Approximate values from a learned model for real and hypothetical materials (not first-principles results).

[ML-r2SCAN meta-GGA] (100)-oriented InZr2TiN5 surface (space group P2_1): specific surface energy = 1.31 J/m2
[ML-r2SCAN+rVV10] HgCd2S3 (space group Fdd2): CBM effective mass = 0.116 m_0